Rough figures, taken from calculations and perturbed at random

approximate HSE06 predicts that a complex of the Ge-on-Al substitution and substitutional Hf on the Al site at nearest-neighbour separation in wurtzite AlN (space group P63mc) has a complex binding energy, Ge_Al(+1) + Hf_Al(+1) → Ge_Al–Hf_Al(+2) of -0.58 eV.

approximate HSE06 gives the P_Si-V_C pair in 4H-SiC (space group P63mc) a binding energy of the pair in charge state +1 of 0.95 eV.

approximate HSE06 gives the Sb_Si-Se_Si pair in silicon a neutral-state association energy of 1.09 eV.

approximate HSE06 predicts that Ga on Al's site next to N on O's site in corundum (Al2O3) has a binding energy for Ga_Al(0) + N_O(+2) → Ga_Al–N_O(+2) of 0.53 eV.

approximate HSE06 predicts that N on O's site next to Sc on Zr's site in monoclinic ZrO2 has an energy released by the reaction N_O(-1) + Sc_Zr(-1) → N_O–Sc_Zr(-2) of -0.26 eV.

approximate HSE06 gives B on Ge's site next to Ga on Si's site in SiGe, ordered as zinc blende (the real alloy is random) a E_B (neutral) of -0.82 eV.

approximate HSE06 predicts that a complex of a La_Hf substitution and a hydrogen interstitial in HfZrO4 (space group Pc) (an ordered alloy) (remark: the host may rearrange around La_Hf–H_i(+2); the host may rearrange around La_Hf(+1)) has a complex binding energy for total charge +2 of 0.1 eV.

approximate HSE06 gives Ge on In's site next to Si on In's site in cubic In2O3 a neutral-state association energy of -0.6 eV.

approximate HSE06 gives the Mn-on-Ga substitution as a nearest neighbour of Ca at a site normally held by Ga in wurtzite GaN (space group P63mc) a binding energy of the neutral pair of 1.41 eV.

approximate HSE06 gives a vacant O site beside an O vacancy in orthorhombic Si2N2O a binding energy (positive if they attract) (between neutral defects) of 0.54 eV.

approximate HSE06 predicts that Be on Al's site next to C on As's site in cubic AlAs has a binding energy of the pair in charge state -2 of -0.59 eV.

approximate HSE06 gives a nearest-neighbor pair of an extra, interstitial Li atom and a Be_Ga substitution in zinc-blende GaAs (space group F-43m) an energy lowering upon pairing, Be_Ga(-1) + Li_i(+1) → Be_Ga–Li_i(0) of 0.24 eV.

approximate HSE06 gives a Lu atom occupying a Hf site beside La at a Hf site in baddeleyite-type HfO2 (remark: the host may rearrange around La_Hf–Lu_Hf(+2); the host may rearrange around La_Hf(+2)) an equilibrium binding energy at the host's own trapped hole's level of 1.02 eV.

approximate HSE06 gives a complex of one La atom in place of a host Zr atom and substitutional La on the Zr site at nearest-neighbour separation in ZrSiO4 (space group I41/amd) an energy lowering upon pairing, La_Zr(-1) + La_Zr(0) → La_Zr–La_Zr(-1) of 0.18 eV.

approximate HSE06 gives a missing oxygen atom beside yttrium substituting for germanium in quartz-type GeO2 (remark: the host may rearrange around Y_Ge–v_O(-1); Y_Ge can rearrange into a lower defect) a binding energy (positive if they attract) (Fermi level at the conduction band's bottom) of 0.21 eV.

approximate HSE06 predicts that the O_Se substitutional defect next to the Se monovacancy in bulk 2H-WSe2 has a binding energy at E_F = the conduction band's bottom of 0.2 eV.

approximate HSE06 gives N occupying one B site immediately neighbouring H at an interstitial site in h-BN (space group P63/mmc) a binding energy for E_F pinned at mid-gap of 2.13 eV.

approximate HSE06 gives the Ti_Ga-Zn_Ga pair in β-Ga2O3 (space group C2/m) an equilibrium binding energy at the host's own trapped hole's level of 0.29 eV.

approximate HSE06 gives Ge at a La site paired with a La vacancy in hexagonal La2O3 (space group P-3m1) (remark: some electrons of Ge_La–v_La(-6) may be the host's own; Ge_La–v_La(-6) may not be converged; Ge_La–v_La can rearrange into a lower defect; the host may rearrange around Ge_La–v_La(-6)) a binding energy (positive if they attract) (Ge_La(-3) + v_La(-3) → Ge_La–v_La(-6)) of -0.35 eV.

approximate HSE06 predicts that S substituting for O and Ag occupying one Zn site side by side in wurtzite ZnO (space group P63mc) has a complex binding energy with E_F at mid-gap of 0.3 eV.